A fitted model's guesses for materials that may not exist.

Task: estimate the ML-r2SCAN result for Ga5Co4Sb5N4 (Fmm2).
Answer: bulk modulus 95 GPa

Task: estimate the ML-r2SCAN result for the (310) facet of intermetallic V7Ba (Im-3m).
Answer: surface energy 1.0 J/m2

Q: What does ML-TASK give for Rb2Se3O9(TeO3) (P31c)?
A: The estimated band gap is 4.2 eV.

Q: What does ML-r2SCAN give for intermetallic La2Ir4Al5 (Immm)?
A: The plasma frequency is 3.3 eV.

Task: estimate the ML-r2SCAN result for intermetallic MnCo2 (I41/amd).
Answer: estimated band gap 0.0 eV

Q: What does ML-r2SCAN give for intermetallic Sr2Au3Ga (Fmmm)?
A: The shear modulus is 18 GPa.

Task: estimate the ML-r2SCAN result for W3Si on amorphous SiO2 (remark: a learned potential made the glass; this method failed a lab check).
Answer: effective work function 4.3 eV

Task: estimate the ML-HSE06 result for a substitutional Sn impurity at the S site in radium sulfide (RaS2) (C2/c) (remark: further charges may be stable).
Answer: transition level above valence band (0/-1) 2.0 eV